Estimated by a model fitted to DFT

ML-predicted HSE06 gives Nb on Al's site next to a vacancy of Al in alpha-Al2O3 (R-3c) a binding energy E_b (p-type limit, E_F = E_v, energy released on pairing) of -0.81 eV. ML-predicted HSE06 predicts that the Hf vacancy adjacent to Cu incorporated on the Hf sublattice in baddeleyite-type HfO₂ has a binding energy E_b (Cu_{Hf}⁻ + V_{Hf}⁴⁻ -> (Cu_{Hf}–V_{Hf})⁵⁻, energy released on pairing) of 0.38 eV. estimated HSE06 gives vanadium in an interstitial position adjacent to the N self-interstitial in alpha-GaN a binding energy E_b (Nᵢ⁻ + vanadiumᵢ⁺ -> (Nᵢ–vanadiumᵢ)⁰, energy released on pairing) of 2.26 eV. ML-predicted HSE06 gives the O vacancy adjacent to S incorporated on the O sublattice in c-In₂O₃ a binding energy E_b (S_{O}⁶⁺ + V_{O}²⁺ -> (S_{O}–V_{O})⁸⁺, energy released on pairing) of -2.74 eV. surrogate HSE06 gives the Hf vacancy adjacent to La incorporated on the Hf sublattice in ordered Hf₀.₅Zr₀.₅O₂ (Pc) (ordered alloy) a binding energy E_b (Fermi level at the host's own trapped hole's level, energy released on pairing) of 1.35 eV. ML-HSE06 predicts that Ni in an interstitial position adjacent to In incorporated on the Ga sublattice in cubic GaAs has a binding energy E_b (neutral pair from neutral constituents, energy released on pairing) of 0.08 eV. ML-estimated HSE06 predicts that Pt on Si's site next to interstitial Cu in diamond cubic Si (Fd-3m) has a binding energy E_b (Pt_{Si}⁻ + Cuᵢ⁺ -> (Pt_{Si}–Cuᵢ)⁰, energy released on pairing) of 0.85 eV. ML-estimated HSE06 predicts that As on N's site next to W on Al's site in wurtzite AlN (P63mc) has a binding energy E_b (As_{N}⁰ + W_{Al}²⁺ -> (As_{N}–W_{Al})²⁺, energy released on pairing) of 0.84 eV. estimated HSE06 predicts that N on O's site next to P on O's site in monoclinic ZrO2 (P21/c) has a binding energy E_b (Fermi level at the host's own trapped hole's level, energy released on pairing) of -3.99 eV. estimated HSE06 predicts that C on N's site next to Nb on Si's site in β-Si3N4 (P63/m) has a binding energy E_b (C_{N}⁻ + Nb_{Si}⁰ -> (C_{N}–Nb_{Si})⁻, energy released on pairing) of 0.13 eV. surrogate HSE06 gives the Ti vacancy adjacent to Cd incorporated on the Ti sublattice in antiferrodistortive SrTiO₃ a binding energy E_b (n-type limit, E_F = E_c, energy released on pairing) of -0.46 eV. estimated HSE06 gives Mo incorporated on the W sublattice adjacent to Fe incorporated on the W sublattice in 2H-WS₂ (P6₃/mmc) a binding energy E_b (Fe_{W}²⁻ + Mo_{W}⁰ -> (Fe_{W}–Mo_{W})²⁻, energy released on pairing) of -0.19 eV.